All values below are estimates from a machine-learned model of what the named method would give, not calculations or measurements. Some random noise has been added.

For the relaxed work of separation for Os(0001) on Ta2C(01-12) (anti-CdI2 structure) with 13.3 atoms/nm² of Cl trapped beneath the film (remark: this method has passed no lab check, and failed one on pairs that react), the surrogate r2SCAN+rVV10 value is about 1.3 J/m2.
Turning to the Tl(0001)/polar orthorhombic hafnia-type HfO2(210) boundary decorated with a sheet density of 1.3e15 P atoms per cm² (remark: this method failed a lab check: a work of adhesion's change between two substrates), the surrogate r2SCAN+rVV10 interfacial work of separation amounts to 1.0 J/m².
Based on surrogate r2SCAN+rVV10, the relaxed separation work for the CoAl(110)/V-ended aluminium diboride-type VB2(0001) interface after the addition of 11.8 atoms of H per square nanometre (remark: this method has passed no lab check, and failed one on pairs that react) is estimated at 3.0 J/m2.
When the TiN(001)/Ti-ended Ti2AlC(0001) (211 MAX structure) boundary decorated with Al at a dose of 1.3e15 cm^-2 (remark: this method has passed no lab check, and failed one on pairs that react) is treated with surrogate r2SCAN+rVV10, the work of separation (relaxed separated slabs minus the joined interface, per unit area, with the impurity on its preferred side) is 1.1 J/m².
The relaxed film-substrate work of separation that surrogate r2SCAN+rVV10 assigns to Zr(0001) in contact with bixbyite-type Sc2O3(110) across an interface containing 2.2 S atoms per square nanometre (remark: this method failed a lab check: a work of adhesion's change between two substrates) is about 1.79 J/m2.
If surrogate r2SCAN is used for Mo-ended Mo3Si(001) (A15 structure) coated with Ag(111), with an amount of Cl equivalent to 0.75 ML at the boundary (remark: not checked against measurements), the resulting relaxed film-substrate work of separation is about 0.50 J/m².
Question: For Sb(0001) on fluorite-type CaF2(111) with Cr at an areal density of 11.4 nm^-2 trapped beneath the film (remark: this method failed a lab check: a work of adhesion's change between two substrates), what is the work of separation in surrogate r2SCAN+rVV10? Answer: 0.5 J/m².
